# Neural-network predictions (not calculations)

Compound & Symmetry & Functional & Shear modulus G [GPa] \\
\hline
Na2Li6CeO6 & R-3 & ML-r²SCAN & 44 \\
EuHfMnO$_{4}$ & C2, No. 5 & ML-r²SCAN+U & 56 \\
CuOBr$_{3}$ & Imm2, No. 44 & ML-r²SCAN+U+rVV10 & 8 \\
Na$_{3}$VZn$_{2}$CuSe$_{7}$ & P2$_{1}$, No. 4 & ML-r²SCAN+rVV10 & 9 \\
Sn$_{2}$WCd$_{6}$ & C222, No. 21 & ML-r²SCAN & 24 \\
Ca$_{5}$Pm$_{7}$Tl$_{2}$Ge$_{2}$N$_{4}$ & I-4m2, No. 119 & ML-r²SCAN & 55 \\
Sc2MgPd4Ga & P4/mmm & ML-r²SCAN & 34 \\
La5Sb2NSe & P4/mmm & ML-r²SCAN+rVV10 & 32 \\
Ta$_{4}$IrPd$_{3}$ & Pm-3n, No. 223 & ML-PBEsol & 80 \\
KSbF$_{4}$ & Pmmn, No. 59 & ML-r²SCAN & 11 \\
Y$_{7}$H$_{2}$O$_{7}$F$_{5}$ & I4$_{1}$/a, No. 88 & ML-r²SCAN+rVV10 & 59 \\
CsY2S3 & P-3m1 & ML-r²SCAN+rVV10 & 35 \\
Ti$_{2}$O$_{2}$N & C2/c, No. 15 & ML-PBEsol & 113 \\
CaCoSnO$_{4}$ & P-4, No. 81 & ML-r²SCAN+U & 36 \\
Y6ScCu7Au2 & P2/m & ML-r²SCAN & 25 \\
Ta8Ag2W3O25 & C2/m & ML-r²SCAN & 89 \\
Sr2La3YPt2O12 & R-3 & ML-r²SCAN & 58 \\
TiPd$_{3}$Al$_{2}$ & P4/mmm, No. 123 & ML-r²SCAN & 57 \\
Sr$_{2}$Li$_{4}$W$_{5}$O$_{15}$ & C2, No. 5 & ML-r²SCAN+U+rVV10 & 73 \\
Pt$_{5}$Al$_{4}$Si$_{4}$ & P-43m, No. 215 & ML-r²SCAN & 41 \\
CaCdTi2O6 & R3, rhombohedral & ML-r²SCAN & 65 \\
BaSr$_{2}$Si$_{2}$Rh$_{2}$ & Cmm2, No. 35 & ML-r²SCAN & 16 \\
PaAs & Fm-3m & ML-PBEsol & 58 \\
PtAg$_{4}$Au & Cc, No. 9 & ML-r²SCAN & 38 \\
C$_{5}$H$_{4}$Cl$_{2}$O$_{4}$Cd & P-1, No. 2 & ML-r²SCAN+rVV10 & 9 \\
LaRh$_{6}$As$_{4}$ & P-6m2, No. 187 & ML-r²SCAN & 64 \\
HfBaN$_{2}$ & R-3m, No. 166 & ML-r²SCAN & 90 \\
Be8Ni4RuS4 & Amm2 & ML-r²SCAN & 54 \\
Mg$_{7}$Cs$_{8}$FeF$_{40}$ & P-3m1, No. 164 & ML-r²SCAN & 12 \\
Sr$_{5}$Ti$_{6}$Cu$_{2}$Ir$_{5}$Au$_{4}$ & R-3, No. 148 & ML-r²SCAN & 29 \\
BaCo$_{4}$Ge$_{6}$ & I-42m, No. 121 & ML-r²SCAN & 66 \\
SrAg$_{2}$Al$_{2}$ & I4/mmm, No. 139 & ML-r²SCAN & 25 \\